Estimates from a network trained on simulations for possibly hypothetical materials (not calculations)

According to ML-DFT-r2SCAN, the (0001) surface plane of ordered Y2Mg0.5Zn0.5Cu [R-3m] has a work function of 3.07 eV.
According to ML-r2SCAN+rVV10, the (1 0 0) surface plane of Sr2AgSb [Amm2] has a work function of 2.52 eV.
At the ML-r2SCAN+rVV10 level, the (10-17) surface plane of Ba8AlSi3AgAu3 [R3m] shows a work function of 2.43 eV.
At the ML-DFT-r2SCAN level, the (001) surface of Pd4Cu4Al [I4/mmm] shows a work function of 4.57 eV.